# Approximate values from a learned model for real and hypothetical materials

| Compound | Symmetry | Functional | Maximum local magnetic moment [μ_B] |
|---|---|---|---|
| V3B2 | P21/m | ML-r²SCAN | 0.334 |
| Hf26Ni27Si26Sb | F-43m | ML-r²SCAN | 0.153 |
| Ta2Al4Zn3Ni3 | Cm | ML-r²SCAN | 0.282 |
| OsCd7Mn16Te16 | P1 | ML-r2SCAN+rVV10 | 4.4 |